{"compound": "body-centered tetragonal In(001)/tetragonal AgLaOS(001) interface", "method": "ML-r2SCAN+rVV10 with HSE06 band edges", "remark": "this method failed a lab check", "n-type SBH [eV]": 1.39}
{"compound": "monoclinic ZnBeSe2 (zinc beryllium selenide)", "space_group": "Cm, #8", "method": "ML-r2SCAN and r2SCAN+rVV10", "high-frequency relative permittivity": 5.98}